Surrogate-model predictions

silicon, complex of a Co interstitial and an extra, interstitial O atom
functional: ML-HSE06
binding energy when E_F lies at the conduction band's bottom: 0.39 eV

wurtzite ZnO, Ag_Zn substitutional defect in the first coordination shell of Cu at a site normally held by Zn
functional: ML-estimated HSE06
stabilization energy of the pair in Ag_Zn(0) + Cu_Zn(0) → Ag_Zn–Cu_Zn(0): 0.26 eV

polar orthorhombic HfO2, substitutional Be on the Hf site with the Mg_Hf substitutional defect as its nearest neighbour
functional: ML-HSE06
binding energy of the -1 complex: 1.56 eV

wurtzite GaN, Zn_Ga-O_i complex
functional: estimated HSE06
complex binding energy, Zn_Ga(-1) + O_i(-2) → Zn_Ga–O_i(-3): -0.94 eV